Rough figures, taken from calculations and perturbed at random.

Approximate hybrid DFT (HSE06) | Pd_i diffusion in AlN (No. 186, wurtzite, net charge 0) | migration barrier in the (0 0 1) plane | about 1.6 eV
For S migration by the vacancy mechanism in SiC (F-43m, 3C, on Si's site, paired with a vacancy of Si, charge 0, unpaired electrons: 2), we find the approximate DFT (r2SCAN) migration energy (Em) for three-dimensional transport to be 5.1 eV.
Checked the approximate DFT (r2SCAN) migration energy (Em) for three-dimensional transport for the magnesium–vacancy pair moving on the zinc sublattice in ZnSe (No. 216, zinc-blende, doubly negative) and got 1.42 eV.
If approximate hybrid DFT (HSE06) is used for the titanium–vacancy pair moving on the tin sublattice in SnO2 (No. 136, rutile, net charge -4), the resulting ΔEm ([0 0 1] direction) is about 3.3 eV.
If you need the migration barrier in the (-1 0 2) plane for Na_i diffusion in ZrO2 (No. 14, monoclinic, singly positive), approximate DFT (r2SCAN) gives about 2.2 eV.
Within approximate hybrid DFT (HSE06), the migration energy (Em) for three-dimensional transport for Ag_i diffusion in C (No. 227, diamond-cubic, net charge 0, unpaired electrons: 3) (remark: If the spin changes on the way, to 1 unpaired electrons, the barrier in r2SCAN could be as low as 4.51 eV; If the spin changes on the way, to 1 unpaired electrons, the barrier in HSE06 could be as low as 4.36 eV) comes to 6.18 eV.
Question: For Ge_i diffusion in La2O3 (No. 164, hexagonal, net charge 0) (remark: The lowest form's or the saddle's largest moves, in the smaller cell and then in HSE06, add up to over 0.8 Å, so HSE06's value is less sure), what is the migration barrier in the (0 0 1) plane in approximate DFT (r2SCAN)? Answer: 1.48 eV.
For the ΔEm ([0 0 1] direction) for As_i diffusion in ZrSiO4 (No. 141, zircon-type, triply positive), the approximate hybrid DFT (HSE06) value is 1.8 eV.
According to approximate hybrid DFT (HSE06), the migration energy (Em) for three-dimensional transport for the oxygen–vacancy pair moving on the nitrogen sublattice in BN (No. 216, zinc-blende, doubly positive) (remark: The guest and the vacancy have formal charges of one sign, so they may repel, and be kept together only by the definition) equals 7.02 eV.
Our approximate hybrid DFT (HSE06) estimate of the migration energy (Em) for three-dimensional transport for Ni migration by the interstitial mechanism in SiGe (F-43m, ordered zinc-blende, charge 0) is 0.31 eV.
System: Be_i diffusion in TiO2 (No. 141, anatase, doubly positive); functional: approximate DFT (r2SCAN); migration energy (Em) for three-dimensional transport: 1.00 eV.
For the oxygen–vacancy pair moving on the selenium sublattice in WSe2 (No. 194, bulk 2H, net charge 0), the migration barrier in the (0 0 1) plane expected from approximate hybrid DFT (HSE06) is about 3.6 eV.
The entry for the chromium–vacancy pair moving on the nickel sublattice in NiSi (No. 62, orthorhombic) records the approximate DFT (r2SCAN) ΔEm ([0 1 0] direction) as about 2.04 eV.
